# Properties predicted by machine learning for known or invented materials (not first-principles results)

| formula | functional | remark | result |
|---|---|---|---|
| amorphous Nb0.9Ge0.1O2.45/4H-SiC insulator-semiconductor interface | ML-r2SCAN with hybrid band edges | a learned potential made the glass; this method failed a lab check | conduction band step from 4H-SiC to Nb0.9Ge0.1O2.45 -0.1 eV |
| amorphous La0.9Hf0.1O0.94N0.4/1L WS2 insulator-semiconductor interface | ML-r2SCAN with hybrid band edges | a learned potential made the glass; this method failed a lab check | conduction band step from WS2 to La0.9Hf0.1O0.94N0.4 2.3 eV |
| amorphous Sc0.8Si0.2O1.6/4H-SiC insulator-semiconductor interface | ML-r2SCAN with hybrid band edges | a learned potential made the glass; this method failed a lab check | conduction band step from 4H-SiC to Sc0.8Si0.2O1.6 1.1 eV |
| amorphous Sm0.7Ba0.3O1.35/InP insulator-semiconductor interface | ML-r2SCAN with hybrid band edges | a learned potential made the glass; this method failed a lab check; 4f levels left out | conduction band step from InP to Sm0.7Ba0.3O1.35 2.0 eV |